Formula & Space group & Theory & Formation energy [eV/atom] \\
\hline
Ag2 Co5 Se8 Te1 & P-4m2 & ML-r²SCAN & -0.21 \\
Fe1 Nb2 Zr17 & P4/nmm & ML-r²SCAN & 0.07 \\